Formula & Space group & System & Method & Remark & Result \\
\hline
Ca2HfSnN4(111) surface & P2/m, #10 & from the bulk band edges & ML-r2SCAN meta-GGA & - & E_vac − E_VBM 3.75 eV \\
K0.5Na0.5TaO3/Sr0.5Ca0.5SnO3 heterojunction, strained to KTaO3 (001) & - & - & an ML model of a dielectric-dependent hybrid + SOC & this method failed a lab check & valence band offset ΔEv (positive if lower in Sr0.5Ca0.5SnO3) 0.54 eV \\
krausite (KFe(SO4)2·H2O) & - & - & ML-r2SCAN+U & without LO-TO splitting & highest-frequency Γ mode without LO–TO splitting 3650 1/cm \\
Al(001)/X2 oxyorthosilicate-structured Y2SiO5(001) interface & - & - & ML-r2SCAN+rVV10 & this method failed a lab check & work of separation 1.02 J m⁻² \\
amorphous Si79Y18B3 oxide & - & - & ML-r2SCAN+rVV10 & a learned potential made the glass & formation energy relative to the pure elements -3.10 eV atom⁻¹ \\
non-crystalline (Nb2O5)0.62(Ta2O5)0.38 & - & - & ML-r2SCAN+rVV10 & a learned potential made the glass & elastic modulus (E) 73 GPa \\
La2W2C3(100) surface & C2/m, #12 & - & ML-r2SCAN meta-GGA & - & ΔE_H* (r2SCAN) -1.26 eV \\
CoC2/InAs(001) stack & - & - & ML-r2SCAN meta-GGA & - & interfacial energy γ 1.02 J m⁻² \\
monolayer SnS2 on ZrTe2 & - & - & ML-r2SCAN+rVV10 with HSE06 band edges & this method failed a lab check & n-type Schottky barrier height 0.28 eV \\
YAgZn11 & C2/m, #12 & - & ML-r2SCAN meta-GGA & - & incompressibility 96 GPa \\
Fe5NiB2(010) surface & Imm2, #44 & - & ML-r2SCAN meta-GGA & - & E_surf 2.63 J m⁻² \\
KLuS2(0001) surface & R-3m, #166 & from the bulk band edges & ML-HSE06 hybrid DFT & - & E_vac − E_VBM 2.18 eV \\
bilayer MgAl2Se4 & - & - & ML-r2SCAN+rVV10 & this method failed a lab check & work of separation 0.234 J m⁻² \\
P21/c Ca3WO6(010) on Fm-3m CeO2(110) & - & - & ML-r2SCAN+rVV10 with HSE06 band edges & - & valence band offset ΔEv (positive if lower in CeO2) -0.19 eV \\
non-crystalline (SiO2)0.86(Sc2O3)0.075(TiO2)0.065 & - & - & ML-HSE06 hybrid DFT & a learned potential made the glass & predicted E_gap (incl. tail states) 5.12 eV \\
In2AsP & R3m & O on As's site & ML-HSE06 hybrid DFT & further charges may be stable & (+/0) donor level above the valence band 0.83 eV \\